Machine-learning estimates for possibly hypothetical materials (not first-principles results).

Crystal; Symmetry; Theory; Ionization potential [eV]
(010) AlCrNb2O8 surface; Cmm2; ML-r2SCAN; 6.60
(101) Ca3Al2Sb4 surface; Pnnm; ML-r2SCAN+rVV10; 3.88
(100) Li2FeCrO4 surface; I-4m2; ML-r2SCAN+U; 4.40
(001) Sb2TeS5 surface; P2_1/m; ML-r2SCAN+rVV10; 5.82